ML estimates for known or invented materials

As₃Cu₆Li₆RbSe₁₄ in P1̄, triclinic
functional: ML-DFT-r2SCAN
electron effective mass for density of states calculations: 1.09 m_0

BiHMgSr in P4/nmm, tetragonal
functional: ML-DFT-r2SCAN
electron effective mass for density of states calculations: 0.62 m_0

As₄BeSn₂Zn in I4̄, tetragonal
functional: ML-DFT-r2SCAN
electron effective mass for density of states calculations: 0.099 m_0

Y2MnS4 in Fd-3m
functional: ML-DFT-r2SCAN
electron effective mass for density of states calculations: 0.57 m_0

Ra₃S₅Ti in I4/mcm, tetragonal
functional: ML-r²SCAN+rVV10
electron effective mass for density of states calculations: 3.1 m_0

InB14H22C6N6 in P1
functional: ML-r²SCAN+rVV10
electron effective mass for density of states calculations: 7.6 m_0

NaCuTiSe3 in P21/m
functional: ML-DFT-r2SCAN
electron effective mass for density of states calculations: 2.63 m_0

CN₄P₂₂Rb₁₆S in P2₁, monoclinic
functional: ML-r²SCAN+rVV10
electron effective mass for density of states calculations: 3.2 m_0

Cl₉O₃RbSSe₄ in P2₁/c, monoclinic
functional: ML-r²SCAN+rVV10
electron effective mass for density of states calculations: 5.2 m_0

Cs₄O₁₇Si₄U₃ in Cm, monoclinic
functional: ML-r²SCAN+U
electron effective mass for density of states calculations: 7.4 m_0

Sr7TeIrO8 in P4/mmm
functional: ML-DFT-r2SCAN
electron effective mass for density of states calculations: 8.9 m_0

Cs₄O₁₂Ta₃U in Im3̄m, cubic
functional: ML-DFT-r2SCAN
electron effective mass for density of states calculations: 3.1 m_0

GaMgMoO₄ in Imma, orthorhombic
functional: ML-r²SCAN+U
electron effective mass for density of states calculations: 0.38 m_0

MnS₂ in Pa3̄, cubic
functional: ML-DFT-r2SCAN
electron effective mass for density of states calculations: 4.5 m_0

Rb₆Si₂Te₇ in P1̄, triclinic
functional: ML-DFT-r2SCAN
electron effective mass for density of states calculations: 2.03 m_0

F₇GeTl in P2₁, monoclinic
functional: ML-DFT-r2SCAN
electron effective mass for density of states calculations: 0.53 m_0

FeKLaO₆Sr in Pc, monoclinic
functional: ML-r²SCAN+U
electron effective mass for density of states calculations: 7.8 m_0

RbTaOCl4 in C2
functional: ML-r²SCAN+rVV10
electron effective mass for density of states calculations: 3.7 m_0

Ca₂Lu₁₀O₁₇ in Cm, monoclinic
functional: ML-r²SCAN+rVV10
electron effective mass for density of states calculations: 0.47 m_0

Fe(NH3)(NH2)F2 in P21/c
functional: ML-r²SCAN+rVV10
electron effective mass for density of states calculations: 23.4 m_0

F₂PoRb₆S in P1, triclinic
functional: ML-DFT-r2SCAN
electron effective mass for density of states calculations: 0.34 m_0

C₁₂H₁₀Li₂O₆P₂ in C2/c, monoclinic
functional: ML-r²SCAN+rVV10
electron effective mass for density of states calculations: 6.0 m_0

CaLa₂Te₄ in I4̄2d, tetragonal
functional: ML-r²SCAN+rVV10
electron effective mass for density of states calculations: 0.74 m_0

Na₂O₆Si₂Zn in C2/c, monoclinic
functional: ML-DFT-r2SCAN
electron effective mass for density of states calculations: 0.48 m_0